Approximate values from a learned model (not first-principles results):

At the ML-r²SCAN level, the (301) facet of Cr7Mo2C4 in Pnma, orthorhombic shows a WF of 4.18 eV.
According to ML-r²SCAN, a stack with a mixed oxide of radium (50%) and thallium (50%) between amorphous SiO2 and amorphous HfO2 at a coverage of 10.9×10¹⁴ cations/cm² (remark: a learned potential made the glass; this method failed a lab check; the HfO2 is largely crystalline) has a ΔV_th of -1.298 V.